Estimates for ideal, clean interfaces

neodymium oxyselenide (0001) [P-3m1] with a molybdenum disilicide (110) [I4/mmm] overlayer | ML-estimated r²SCAN+rVV10 (remark: this method failed a lab check: work of separation) | interfacial work of separation: 1.22 J m-2